Estimates for ideal, clean interfaces

compound; theory; remark; work of separation [J/m²]
TiB(001)/CuCrO2(1-102) junction; estimated r2SCAN+rVV10; this method failed a lab check: work of separation; 3.3
Pm-3m SrTl(100) on P-3m1 AgScSe2(10-10); estimated r2SCAN+rVV10; this method failed a lab check: work of separation; 1.6
Pb(111)/Ca-terminated orthorhombic perovskite-type CaZrO3(010); estimated r2SCAN+rVV10; this method failed a lab check: a work of adhesion's change between two substrates; 0.6
NdPt2(100)/tetragonal YSi2(001) junction; estimated r2SCAN+rVV10; -; 3.5
CsO(011)/RbHoSe2(10-11) junction; estimated r2SCAN+rVV10; -; 0.4
Pnma Ca2Ge(001) on Fm-3m LaN(100); estimated r2SCAN+rVV10; -; 0.8
FeB(001)/WC(10-11) junction; estimated r2SCAN+rVV10; -; 4
LaPb3(100)/Rb2Se3(010) junction; estimated r2SCAN+rVV10; this method failed a lab check: work of separation; 1
K2O(110)/OsSb2(110) junction; estimated r2SCAN+rVV10; -; 1.2
Pd3B(001)/Nb2AlC(0001) junction; estimated r2SCAN+rVV10; -; 4.4
LuMg(110)/CaF2(111) junction; estimated r2SCAN+rVV10; this method failed a lab check: work of separation; 0.8
P63/mcm Zr5Si3(10-10) on Fm-3m KBr(110); estimated r2SCAN+rVV10; this method failed a lab check: work of separation; 0.8
P63/mmc PdTe(10-11) on Fm-3m NaF(100); estimated r2SCAN+rVV10; this method failed a lab check: work of separation; 0.2
Cmcm HfTe5(010) on Fm-3m Ir(110); estimated r2SCAN+rVV10; -; 1.9
Fm-3m Pb(110) on Pm-3m MgPd(100); estimated r2SCAN+rVV10; -; 2.3
P6/mmm YB2(10-11) on P-3m1 AgScSe2(10-12); estimated r2SCAN+rVV10; this method failed a lab check: work of separation; 1.4
P42/mnm FeGa3(101) on I4/mmm Pr2O2Te(103); estimated r2SCAN+rVV10; -; 1.2
Rb2O(111)/CaO(100) junction; estimated r2SCAN+rVV10; -; 0.2
I4/mmm Mn2Au(110) on F-43m CdS(111)A; estimated r2SCAN+rVV10; this method failed a lab check: work of separation; 1.2
Hf5Al3N(10-10)/δ-NbN(100) junction; estimated r2SCAN+rVV10; -; 2.5
Cu(111)/Hf2Ge(101) junction; estimated r2SCAN+rVV10; -; 3.2
Ag2BaSnS4(010)/Cu2CdSiSe4(010) junction; estimated r2SCAN+rVV10; -; 0.4
AuZn(100)/HgIn(10-14) junction; estimated r2SCAN+rVV10; -; 1.7
Im-3m V(110) on Fm-3m Ar(110); estimated r2SCAN+rVV10; this method failed a lab check: work of separation; 0.2
CoSi2(110)/NbB2(10-11) junction; estimated r2SCAN+rVV10; -; 3.2
Ti5Si3(10-10)/PbF2(110) junction; estimated r2SCAN+rVV10; this method failed a lab check: work of separation; 2.2
YB2(10-11)/NbTe4(110) junction; estimated r2SCAN+rVV10; -; 1.7
CuAl(10-1)/AlTi4N3(0001) junction; estimated r2SCAN+rVV10; -; 3.9
SrPd5(10-10)/RbHoO2(10-11) junction; estimated r2SCAN+rVV10; this method failed a lab check: work of separation; 1
hexagonal NbN(10-11)/KInTe2(110) junction; estimated r2SCAN+rVV10; this method failed a lab check: work of separation; 2.1
ZrIr3(110)/CdTe(110) junction; estimated r2SCAN+rVV10; this method failed a lab check: work of separation; 2
PtSn(10-10)/PtSe2(0001) junction; estimated r2SCAN+rVV10; -; 0.6